Estimated by a model fitted to DFT

[ML-estimated r2SCAN+rVV10] Ir(100) (Fm-3m) deposited on Mo(100) (Im-3m): interface separation energy = 5.99 J m-2
[ML-estimated r2SCAN+rVV10] LaCd(100) (Pm-3m) deposited on ZrS(001) (P4/nmm): interface separation energy = 1.39 J m-2
[ML-estimated r2SCAN+rVV10] CoPt(101) (P4/mmm) deposited on SrV2O6(100) (Pnma) (remark: this method failed a lab check: work of separation): interface separation energy = 0.54 J m-2
[ML-estimated r2SCAN+rVV10] P4/mmm MnGa(001) on P213 PtAl(100): interface separation energy = 3.18 J m-2
[ML-estimated r2SCAN+rVV10] Ti(10-10) (P63/mmc) deposited on CoO(100) (Fm-3m) (remark: this method failed a lab check: work of separation): interface separation energy = 2.77 J m-2
[ML-estimated r2SCAN+rVV10] Mo(100) (Im-3m) deposited on SrAgP(10-14) (P63/mmc) (remark: this method failed a lab check: work of separation): interface separation energy = 2.46 J m-2
[ML-estimated r2SCAN+rVV10] Cr3C2(001) (Pnma) deposited on BeTe(100) (F-43m) (remark: this method failed a lab check: work of separation): interface separation energy = 2.5 J m-2
[ML-estimated r2SCAN+rVV10] Rh(110) (Fm-3m) deposited on Cu(100) (Fm-3m): interface separation energy = 3.69 J m-2